Calculated results with some random noise added

HfO2 (space group Pca21), Sr on Hf's site next to Zr on Hf's site / approximate hybrid DFT (HSE06) / association energy (positive means attraction) for neutral pair from neutral constituents 0.22 eV